Neither calculated nor measured, every value below is a machine-learned model's estimate of what the named method would find. Some random noise has been added.

The ML-r2SCAN meta-GGA film-substrate work of separation (including relaxation, with the impurity remaining on the surface where it is more stable) for Ir(111) in contact with YF3(111) across an interface containing boron at a coverage of 1/3 ML (remark: not checked against measurements) is about 0.60 J m-2.
ML-HSE06 hybrid DFT | a Te substitutional on N paired with a Zn interstitial defect in wurtzite AlN | binding energy E$_b$ for neutral pair from neutral constituents (positive = bound) | 0.1 eV
The short answer is that the ML-HSE06 hybrid DFT binding energy for neutral pair from neutral constituents (positive if bound) for the (Zn_i–Hf_i) defect complex in zinc-blende ZnTe is 0.29 eV.
Turning to the Au–Be complex (Au_{W}–Be_{W}) in 2H-tungsten disulfide (P6_3/mmc), the ML-HSE06 hybrid DFT binding energy (positive if they attract) (between neutral defects) amounts to 1.48 eV.
[ML-r2SCAN meta-GGA] The relaxed separation work for an overlayer of Pt(001) on α-cristobalite-type SiO2(101) with 5.7e14 carbon atoms per square centimetre at the buried interface (remark: not checked against measurements) is about 0.0 J m-2.
For the dopant segregation energy (positive if the dopant prefers the semiconductor interior to every interface site) of an extra niobium atom between lattice sites at the boundary between SiGe(001) and a film of a-Si0.6Ca0.4O1.16N0.29 (remark: an idealized interface; a learned potential made the glass), ML-r2SCAN meta-GGA yields -1.9 eV.
Result for one carbon atom in place of a host Ge atom at the Ge(001) face beneath a layer of a-La2O3 (remark: an idealized interface; a learned potential made the glass), ML-r2SCAN meta-GGA level, interfacial dopant segregation energy: about -1.23 eV.
Note that the ML-HSE06 hybrid DFT complex binding energy (positive means attraction) for neutral defects for a defect pair of a Fe interstitial and a Sc interstitial in cubic diamond (C) is about 4.9 eV.
Based on ML-r2SCAN meta-GGA, the interface segregation energy (lowest-energy interface site minus semiconductor bulk site) for the S_i defect placed at the NiGe-on-Si(111) interface (remark: an idealized interface) is estimated at -1.7 eV.
